{"compound": "Be9Fe16Si18Ir32", "space_group": "Cmm2, No. 35", "method": "ML-r2SCAN", "wavelength (dip in reflectance) [nm]": 538}
{"compound": "CsCu2AuS2", "space_group": "C2/m, No. 12", "method": "ML-r2SCAN", "r2SCAN gap without the coupling [eV]": 1.6}